Estimated by a model fitted to DFT

- Si2N2O (Cmc21), Sr on Si's site next to Sr on Si's site: ML-predicted hybrid DFT (HSE06) (remark: shallow levels aren't counted) E_c − ε(-3/-4) 2.88 eV
- hexagonal BN, (Si_B + K_B) complex: estimated hybrid DFT (HSE06) (remark: shallow levels aren't counted) E_c − ε(+1/0) 3.92 eV
- 4H-SiC, (F_i + Mg_C) complex: surrogate hybrid DFT (HSE06) (remark: shallow levels aren't counted) E_c − ε(+2/+1) 2.51 eV
- C (Fd-3m), O on C's site next to interstitial Ni: ML-hybrid DFT (HSE06) (remark: shallow levels aren't counted) E_c − ε(+2/+1) 5.08 eV
- zinc-blende GaAs (F-43m), Y on Ga's site next to interstitial Cl: ML-estimated hybrid DFT (HSE06) (remark: shallow levels aren't counted) E_c − ε(+1/-1) 0.64 eV
- monoclinic ordered Hf0.5Zr0.5O2 (Pc, #7), (W_Hf + Fe_Hf) complex, chemically ordered alloy: ML-hybrid DFT (HSE06) (remark: shallow levels aren't counted) E_c − ε(0/-1) 2.19 eV
- monoclinic HfO2 (P21/c), Mo on Hf's site next to interstitial Cu: ML-hybrid DFT (HSE06) (remark: shallow levels aren't counted) E_c − ε(0/-2) 0.72 eV
- θ-Al2O3, (Si_O + Si_Al) complex: ML-hybrid DFT (HSE06) (remark: shallow levels aren't counted) E_c − ε(0/-1) 2.16 eV
- beta-Ga2O3 (C2/m, #12), (Sn_Ga + N_O) complex: surrogate hybrid DFT (HSE06) (remark: shallow levels aren't counted) E_c − ε(+5/+2) 3.63 eV
- wurtzite AlN (P63mc), Zn on Al's site next to Zn on Al's site: ML-predicted hybrid DFT (HSE06) (remark: shallow levels aren't counted) E_c − ε(+1/0) 5.45 eV
- cubic Y2O3 (Ia-3, #206), (Ni_i + Mo_Y) complex: estimated hybrid DFT (HSE06) (remark: shallow levels aren't counted) E_c − ε(0/-1) 0.86 eV
- zinc-blende GaP (F-43m), Mg on Ga's site next to O on P's site: ML-predicted hybrid DFT (HSE06) (remark: shallow levels aren't counted) E_c − ε(-1/-2) 0.34 eV
- tetragonal HfSiO4 (I4_1/amd, #141), (Zr_Hf + La_Si) complex: ML-hybrid DFT (HSE06) (remark: shallow levels aren't counted) E_c − ε(-1/-2) 0.77 eV
- bixbyite In2O3 (Ia-3), Hf on In's site next to Sc on In's site: ML-hybrid DFT (HSE06) (remark: shallow levels aren't counted) E_c − ε(+2/+1) 2.51 eV
- InP, (O_i + As_In) complex: surrogate hybrid DFT (HSE06) (remark: shallow levels aren't counted) E_c − ε(+1/0) 0.57 eV
- monoclinic ZrO2, (Vac_O + Lu_Zr) complex: ML-predicted hybrid DFT (HSE06) (remark: shallow levels aren't counted) E_c − ε(+1/0) 1.3 eV